junction between β-(Al0.25Ga0.75)2O3 and β-AlInO3 grown on β-Al0.25In0.25Ga1.5O3(010) by an ML model of a dielectric-dependent hybrid + spin-orbit coupling (remark: this method failed a lab check) -> VBO (β-Al0.5Ga1.5O3 relative to β-AlInO3) 0.05 eV
SiTl2Zn3F12 [R-3m] by ML-r2SCAN -> effective mass of holes 5.4 m₀
Sr24Ca7AlI14N17 [P21] by ML-HSE06 -> estimated band gap E_g 2.67 eV
junction between In0.375Ga0.625As0.5625Sb0.4375 and InAlSb (18.75% In) grown on In0.6875Al0.3125As(001) by ML-HSE06 + spin-orbit coupling (remark: this method failed a lab check) -> CBO (In0.1875Al0.8125Sb relative to In0.375Ga0.625As0.5625Sb0.4375) 0.70 eV
LaY2Ni4Zn2(100) surface [C2/m] by ML-r2SCAN -> CO adsorption energy using the regularized-restored SCAN (r²SCAN) functional -2.28 eV
ZrNbC2 [R-3m], neutral C vacancy, C-rich by ML-r2SCAN -> E_f 0.52 eV
amorphous (SnO2)0.654(Ga2O3)0.235(SiO2)0.111 by ML-r2SCAN (remark: a learned potential made the glass) -> low-frequency dielectric constant 12.6
Cd(0001) with a hexagonal BN(0001) overlayer by ML-r2SCAN+rVV10 (remark: this method failed a lab check) -> work of separation W_sep 0.41 J/m^2
LuN(100) with a Ca2Ge(011) overlayer by ML-r2SCAN+rVV10 with HSE06 band edges -> VBO (Ca2Ge relative to LuN) 1.22 eV
Ga2GeO5 [Cmcm], Mg_Ga center by ML-HSE06 (remark: further charges may be stable) -> (0/-) charge transition level above the VBM 0.82 eV
Si(110) covered by BeCu by ML-r2SCAN with HSE06 band edges (remark: this method failed a lab check) -> n-type Schottky barrier height 0.50 eV
amorphous Te12Se88 by ML-r2SCAN with HSE06's shift (remark: a learned potential made the glass; this method failed a lab check) -> estimated Tauc gap 1.22 eV
titanium [P63/mmc], single antimony impurity atom by ML-r2SCAN -> impurity solution energy relative to its pure element -1.33 eV
BaAg2SnTeS3 [P1], (100) surface by ML-r2SCAN+rVV10 -> VBM depth below vacuum 5.30 eV
BaLa2Zn3NiTe5Se3 [C2] by ML-r2SCAN+U (remark: without LO-TO splitting) -> maximum zone-center phonon frequency (no LO-TO splitting) 236 cm-1
CuScO2 [P63/mmc], C on O's site, in the growth that favours it most by ML-r2SCAN with HSE06 band edges (remark: further charges may be stable) -> formation energy with the Fermi level at midgap 7.31 eV
V(110) on a KCl(110) (rock salt structure) substrate by ML-r2SCAN+rVV10 with HSE06 band edges -> n-type Schottky barrier height 1.32 eV
Ag10SbI8Cl3F2 [R3m] by ML-HSE06 -> estimated band gap E_g 2.14 eV
amorphous Al60La31Ca9 oxide by ML-r2SCAN+rVV10 (remark: a learned potential made the glass) -> formation energy per atom (E_form) -3.42 eV/atom
CaMg2Se3 [I4/mmm] by ML-r2SCAN+rVV10 -> ΔH_f -1.71 eV/atom
Si0.8Ge0.2O1.71N0.19 on a SiGe3 substrate by ML-r2SCAN with hybrid band edges (remark: a learned potential made the glass; this method failed a lab check) -> conduction band discontinuity (Si0.8Ge0.2O1.71N0.19 minus SiGe3) 2.98 eV
amorphous W62Cu23O5H10 (at.%, 1.671 g/cm3) by ML-r2SCAN+rVV10 (remark: a learned potential made the glass) -> formation energy per atom (E_form) 0.37 eV/atom
dimagnesium stannide(111) surface [Fm-3m] by ML-r2SCAN -> r²SCAN ΔE_ads(Cl) -1.46 eV
BaSc5Al3Zn4Pd2 [P23] by ML-r2SCAN -> ΔH_f -0.55 eV/atom